* tetragonal Mg24Ba4Ni3SnO32 (I4/mmm, #139): ML-r2SCAN+U estimated energy band gap 1.03 eV
* SrGe deposited on diamond(111): ML-r²SCAN interfacial energy 3.48 J m-2
* amorphous Si45Se40S15: ML-r2SCAN+rVV10 (remark: a learned potential made the glass) density 2.91 g/cm³
* monoclinic ordered TlTe0.5Se1.5 (P21/m, #11): ML-r²SCAN ion-clamped dielectric constant (r²SCAN) 14.2